Machine-learning estimates, not calculations

GaP (space group F-43m), vanadium migration by the interstitial mechanism, zinc-blende, charge 0
functional: estimated r2SCAN
migration barrier: 1.06 eV

Ge, interstitial P with charge +1, diamond-cubic
functional: ML-estimated r2SCAN
migration barrier: 0.44 eV